# Output of a DFT surrogate for known or invented materials

Q: What does ML-DFT (r2SCAN) give for Fe<sub>77</sub>P<sub>16</sub>B<sub>4</sub>Hf<sub>3</sub> glass (remark: a learned potential made the glass)?
A: The ρ is 7.51 g/cm³.

Task: estimate the ML-r2SCAN+rVV10 result for amorphous N54Zr46 oxide (remark: a learned potential made the glass).
Answer: ρ 4.36 g/cm³

Q: What does ML-r2SCAN+rVV10 give for amorphous P17Nb8Te28S47 (remark: a learned potential made the glass)?
A: The ρ is 3.63 g/cm³.

Q: What does ML-r2SCAN+rVV10 give for amorphous Al<sub>0.56</sub>Y<sub>0.31</sub>Si<sub>0.13</sub>O<sub>0.97</sub>N<sub>0.4</sub> (remark: a learned potential made the glass)?
A: The ρ is 3.82 g/cm³.

Task: estimate the ML-DFT (r2SCAN) result for Co<sub>51</sub>Ca<sub>27</sub>Zr<sub>12</sub>Sc<sub>10</sub> glass (remark: a learned potential made the glass).
Answer: ρ 4.51 g/cm³

Q: What does ML-DFT (r2SCAN) give for amorphous N<sub>59</sub>P<sub>24</sub>Ti<sub>10</sub>B<sub>7</sub> (remark: a learned potential made the glass)?
A: The ρ is 3.27 g/cm³.

Task: estimate the ML-r2SCAN+rVV10 result for amorphous TeO<sub>2</sub>-Ta<sub>2</sub>O<sub>5</sub> (molar ratio 94.7:5.3) (remark: a learned potential made the glass).
Answer: ρ 5.81 g/cm³

Q: What does ML-r2SCAN+rVV10 give for amorphous Al51Si49 oxynitride with 73% N (remark: a learned potential made the glass)?
A: The ρ is 3.06 g/cm³.